Compound  Theory  Remark  Estimated energy gap including band tails [eV]
a-SiMgScOx (Si:Mg:Sc = 71:16:13)  ML-r2SCAN  a learned potential made the glass  4.37